Learned estimates of DFT results for real and hypothetical materials

1. La2Ru2In (Immm): ML-r2SCAN meta-GGA largest intraband plasma frequency 4.0 eV
2. Pd6CoRh (P-6m2): ML-r2SCAN meta-GGA largest intraband plasma frequency 5.0 eV
3. ScW6Se8 (R-3): ML-r2SCAN meta-GGA largest intraband plasma frequency 1.7 eV
4. NdHo2CoSi3 (C2/m): ML-r2SCAN meta-GGA largest intraband plasma frequency 1.8 eV